Formula	Method	Remark	Ideal work of separation [J/m²]
R-3m RbSmO2(10-14) on R-3c Al2O3(01-12)	ML-r2SCAN+rVV10	this method failed a lab check	1.40
tetragonal Sr2ZnN2(001) with a tetragonal CuAlS2(110) overlayer	ML-r2SCAN+rVV10	this method failed a lab check	0.90
rhombohedral B6P(0001) with a cubic Ca(111) overlayer	ML-r2SCAN+rVV10	this method failed a lab check	2.91
Im-3m Li(110) on Pm-3m RuAl(110), fit 2	ML-r2SCAN+rVV10	this method failed a lab check	2.33
rhombohedral Al2O3(01-12) with a hexagonal GaS(0001) overlayer	ML-r2SCAN+rVV10	this method failed a lab check	0.38
pyrite CoS2(100) with a C49 ZrSi2(010) overlayer	ML-r2SCAN+rVV10	this method failed a lab check	2.44
R-3m RbSmO2(10-14) on Pnma PdSi(011)	ML-r2SCAN+rVV10	this method failed a lab check	1.36
trigonal CaMg2As2(0001) with a β-PbF2(111) overlayer	ML-r2SCAN+rVV10	this method failed a lab check	0.95
P21/m Pt6Si5(001) on P42/nmc ZrO2(100), fit 2	ML-r2SCAN+rVV10	this method failed a lab check	1.89
orthorhombic P(010) with a cubic KCl(100) overlayer	ML-r2SCAN+rVV10	this method failed a lab check	0.24
cubic SrMnO3(111) with a cubic ZnS(110) overlayer	ML-r2SCAN+rVV10	this method failed a lab check	1.13
Fm-3m Pt(100) on P21/m HfS3(001)	ML-r2SCAN+rVV10	this method failed a lab check	1.67
tetragonal AgGaS2(110) with a fluorite CaF2(111) overlayer	ML-r2SCAN+rVV10	this method failed a lab check	0.52
bcc Ta(100) with a hexagonal YB2(10-11) overlayer	ML-r2SCAN+rVV10	this method failed a lab check	3.43
R-3c Ni3C(10-14) on R-3m Pt2Te3(0001)	ML-r2SCAN+rVV10	this method failed a lab check	2.07
hexagonal GaN(11-20) with a cubic ZrN(100) overlayer	ML-r2SCAN+rVV10	this method failed a lab check	1.96